Cr3O8 (Pmn21) was studied in ML-r²SCAN+U (remark: without LO-TO splitting), where its highest zone-center phonon equals 1069 cm-1. Within ML-r²SCAN+U, tungsten lutetium oxide (W₄LuO₁₂) (P1) (remark: without LO-TO splitting) is found to have a highest zone-center phonon of 931 cm-1.